Estimates, from a fitted model

Columns: ML-estimated band gap [eV]; ML-estimated static permittivity; ML-estimated bulk modulus [gigapascals]
Ba4LaAgS6 is 2.8, 14.4, 49
Ce1.8La0.2O3 is 2.6, 21.7, 120
Al6.4Ga0.6S10 is 3.6, 12.4, 71
TiTe0.3S1.7 is 0.26, 54, 41
Be0.95Cd0.05I2 is 4.7, 5.2, 15
Cd0.17Zn0.03Ga2.4Na0.4Te4 is 1.4, 11.8, 28
Sn0.8Ge0.2Se is 0.9, 33.0, 34
Cs2LiLaCl6 is 7.4, 8.6, 21
As2S0.75Se2.25 is 1.9, 12.2, 16
K9BiNb4S16 is 2.2, 10.9, 19
Ba3Bi2Te0.85W0.15O9 is 2.4, 37.2, 100
Pd3WO6 is 1.5, 14.7, 150
Na2ReBr6 is 2.0, 7.3, 16
orthorhombic Si3O8 (space group Amm2, orthorhombic) is 6.7, 3.59, 28
SiO1.88S0.12 is 7.3, 4.42, 42
Ru0.8C0.2O2 is 0.77, 16.8, 190